Rough figures, taken from calculations and perturbed at random

Crystal & Symmetry & Case & Method & Remark & Result \\
\hline
Si & - & C$_{i}$–C$_{Si}$ pair & approximate HSE06 hybrid DFT & - & pair binding energy for (C$_{Si}$–C$_{i}$) (q = -1) from C$_{Si}$ (q = 0) + C$_{i}$ (q = -1) (positive if bound) 1.49 eV \\
monoclinic HfO$_2$ & P2$_1$/c & Mg$_{Hf}$–Ba$_{Hf}$ pair & approximate HSE06 hybrid DFT & the host may rearrange around Ba_Hf–Mg_Hf(-2) & ε(-4/-2) − E$_v$ 2.48 eV \\